Values estimated by a neural network for possibly hypothetical materials.

When P63/mmc AlTi4N3(0001) on Pmc21 AlGaN2(010) [wurtzite (10-10)] is calculated with ML-r²SCAN+rVV10, the shortest distance across is 2.0 Å.
When a (110) slab of monoclinic YVO$_4$ (yttrium vanadium oxide) (C2/c) is calculated with ML-DFT (r2SCAN), the predicted gap at face is 3.3 eV.
When Ni3Zn (I-4) is calculated with ML-DFT (r2SCAN), the states at Fermi level with spin-orbit coupling is 0.9 per eV per atom.
We ran ML-DFT (r2SCAN) on tetragonal W$_2$Rh$_6$Pd$_5$MoAl$_2$ (I4/mmm) and found that its cohesive energy is 5.5 eV/atom.
We ran ML-DFT (r2SCAN) on La8Al3Zn3GaO (P4/mmm) and found that its resistivity times mean free path along best axis is 26 ×10⁻¹⁶ Ω m².
We ran ML-DFT (r2SCAN) on orthorhombic V-Mn-Ir compound V$_4$Mn$_3$Ir (Pmmm) and found that its formation energy with spin-orbit coupling is -0.3 eV/atom.
We ran ML-DFT (r2SCAN) on orthorhombic Ce$_2$LiSb$_4$ (cerium lithium antimonide) (Fdd2) and found that its resistivity times mean free path along best axis is 26 ×10⁻¹⁶ Ω m².
When MgAu2ZnTi (P3m1) is calculated with ML-DFT (r2SCAN), the reflectance (633 nm) is 52 %.
When K3YPu2Te6 (C2/m) (at 300 K) is calculated with ML-r²SCAN+rVV10, the frequency below which heat is carried (50%) is 35 cm-1.
We ran ML-DFT (r2SCAN) on monoclinic Ca$_2$Pt$_6$As (calcium platinum arsenide) (C2/m) and found that its permittivity at 633 nm (ε2) is 20.
When Rb2HfBr4H2 (I-42m) is calculated with ML-r²SCAN + SOC, the conduction spin splitting coefficient α is 0.092 eV Å.
When monoclinic Zn$_8$VZrMg$_2$Y$_2$ (C2/m) is calculated with ML-DFT (r2SCAN), the rms Fermi velocity is 3.2 ×10⁵ m/s.